According to ML-r²SCAN, the interface between Ni₃Al and amorphous Al₂O₃ (remark: a learned potential made the glass) has an unrelaxed work of adhesion of 1.56 J m-2. According to ML-r²SCAN, the interface between crystalline Ta₃AlN₄ and amorphous ZrO₂ (remark: a learned potential made the glass) has an unrelaxed work of adhesion of 2.29 J m-2. At the ML-r²SCAN level, the interface between crystalline IrRu and amorphous HfO₂, with 4.5 interfacial O atoms per nm² (remark: a learned potential made the glass) shows an unrelaxed work of adhesion of 1.73 J m-2. According to ML-r²SCAN, the interface between crystalline TaRu and amorphous HfO₂ (remark: a learned potential made the glass) has an unrelaxed work of adhesion of 3.37 J m-2. At the ML-r²SCAN level, crystalline Re3Co on amorphous ZrO2 (remark: a learned potential made the glass) shows an unrelaxed work of adhesion of 2.35 J m-2. According to ML-r²SCAN, Co3Zn on amorphous SiO2 (remark: a learned potential made the glass) has an unrelaxed work of adhesion of 0.52 J m-2. According to ML-r²SCAN, the interface between largely disordered CrZr and amorphous HfSiO₄, with 2 interfacial O atoms per nm² (remark: a learned potential made the glass) has an unrelaxed work of adhesion of 2.83 J m-2. At the ML-r²SCAN level, the interface between Hf₃W and amorphous ZrO₂ (remark: a learned potential made the glass) shows an unrelaxed work of adhesion of 4.31 J m-2.